tetragonal PtFeBaAs2 (I-4m2) | ML-r2SCAN | estimated energy band gap 0.00 eV
tetragonal Pd12Cr3Mo (P4/mmm) | ML-r2SCAN | estimated energy band gap 0.00 eV
tetragonal HgK2GeSe4 (I-42m) | ML-r2SCAN | estimated energy band gap 1.77 eV
Au2LaIn (P4mm) | ML-PBEsol | estimated energy band gap 0.00 eV
monoclinic C4H8N2O3 (P2_1) | ML-r²SCAN+rVV10 | estimated energy band gap 4.87 eV
orthorhombic Ni6GeBTe2 (Pmmn) | ML-r²SCAN+rVV10 | estimated energy band gap 0.00 eV
hexagonal Al3Si6N11 (P-62m) | ML-r2SCAN | estimated energy band gap 3.13 eV
orthorhombic Nb4MgTe4Se5 (Pmma) | ML-r²SCAN+rVV10 | estimated energy band gap 0.00 eV
tetragonal Rb5Cs2O2Br3 (I4/mmm) | ML-r²SCAN+rVV10 | estimated energy band gap 1.03 eV
ScAs3S6 (P-1) | ML-r²SCAN+rVV10 | estimated energy band gap 1.37 eV
rhombohedral In3MgTl3Br8 (R-3m) | ML-r²SCAN+rVV10 | estimated energy band gap 2.03 eV
FeMg2TaN4 (Pmn21) | ML-r2SCAN | estimated energy band gap 1.81 eV
orthorhombic AuFe7B7 (Cmcm) | ML-r2SCAN | estimated energy band gap 0.00 eV
hexagonal Co3C2 (P-6m2) | ML-r2SCAN | estimated energy band gap 0.00 eV
trigonal Co3CrSb4 (P-3m1) | ML-r2SCAN | estimated energy band gap 0.00 eV
rhombohedral Ru4HfSc3 (R-3m) | ML-r2SCAN | estimated energy band gap 0.00 eV